{"compound": "diamond(001) covered by ZrPt₃", "method": "ML-DFT-r2SCAN", "interface energy [J/m²]": 4.55}